These calculated values have been blurred a little, so none is exact

alpha-Al2O3 [R-3c], carbon at an oxygen site next to nitrogen in place of one oxygen atom
functional: approximate HSE06
binding energy when E_F lies at the conduction band's bottom: -0.21 eV

HfO2 [P21/c], migration of interstitial In, monoclinic, charge +1
functional: approximate HSE06
migration enthalpy (within the (1 0 0) plane): 2.09 eV

CaF2, Hf interstitial carrying total charge +2, fluorite-type, unpaired electrons: 2
functional: approximate r2SCAN
energy barrier for diffusion (excluding formation) (in all three dimensions): 2.35 eV

zinc-blende ZnTe, Al on Zn's site next to interstitial H
functional: approximate HSE06
binding energy evaluated at mid-gap: 0.82 eV

hexagonal La2O3, interstitial O in the first coordination shell of a single F atom replacing O
functional: approximate HSE06
remark: the host may rearrange around F_O–O_i(-3)
complex binding energy, F_O(-1) + O_i(-2) → F_O–O_i(-3): 1.15 eV

wurtzite AlN, O on N's site next to interstitial N
functional: approximate HSE06
remark: the host may rearrange around O_N–N_i(+1)
transition level below conduction band (+1/0): 3.93 eV

β-Ga2O3, C_O-Fe_Ga pair
functional: approximate HSE06
remark: the host may rearrange around C_O–Fe_Ga(+6); C_O–Fe_Ga(+6) may not be converged; the host may rearrange around C_O–Fe_Ga(+5); C_O–Fe_Ga(+5) may not be converged
(+6/+5) level measured from the valence band maximum: 1.21 eV

4H-SiC, complex of titanium substituting for silicon and a missing silicon atom
functional: approximate HSE06
remark: Ti_Si–v_Si(-1) can rearrange into a lower defect; Ti_Si–v_Si can rearrange into a lower defect; v_Si can rearrange into a lower defect
pair binding energy at total charge -1: 0.33 eV